These notes report only estimates from a machine-learned model of what the named methods would give, not calculations or measurements. Some random noise has been added.

ML-estimated r2SCAN minimum segregation energy (interface minus semiconductor interior, at the most favourable site) for one Al atom in an interstitial position at an interface site in the TaB2/SiGe(110) stack (remark: an idealized interface): about -2.5 eV.
The table lists the ML-estimated r2SCAN interfacial segregation energy for Te occupying one Si site at the interface that SiGe(001) forms with EuSi2 (remark: an idealized interface) as -1.9 eV.
For a system consisting of the Na_i defect located at the SiGe(001)/Sc3Si5 (AlB2 type with ordered vacancies) boundary (remark: an idealized interface), the ML-estimated r2SCAN minimum segregation energy (interface minus semiconductor interior, at the most favourable site) is -1.6 eV.
Based on ML-estimated r2SCAN, the segregation energy (best interface site versus semiconductor bulk, negative values favour pile-up) for substitutional P on the Ge site at the interface of Ge(111) with an overlayer of NiGe (remark: an idealized interface) is estimated at -1.4 eV.
If you need the segregation energy per atom (most stable interface position minus a position inside the semiconductor) for B on the Si sublattice at the interface of amorphous Hf2La2O7 on Si(001) (remark: an idealized interface; a learned potential made the glass), ML-estimated r2SCAN gives -0.2 eV.
Evaluating the dopant segregation energy (positive if the dopant prefers the semiconductor interior to every interface site) for the Ga/Si(001) interface with the Te-on-Si substitution (remark: an idealized interface) with ML-estimated r2SCAN gives about -2.5 eV.
The ML-estimated r2SCAN value of the dopant segregation energy for the N_Si substitutional defect at the interface of Ti3Pt5 on Si(111) (remark: an idealized interface) is -1.4 eV.
Note on Tl on SiGe(001) with Al on the Si sublattice at the interface (remark: an idealized interface): segregation energy (negative when the best interface site is more stable than a site inside the semiconductor) with ML-estimated r2SCAN is -1.0 eV.
In this work, the segregation energy (best interface site versus semiconductor bulk, negative values favour pile-up) for one N atom in an interstitial position at the interface of Si(110) with an overlayer of TaV2 (relaxed from COD 1527465) (remark: an idealized interface) at the ML-estimated r2SCAN level is -1.4 eV.
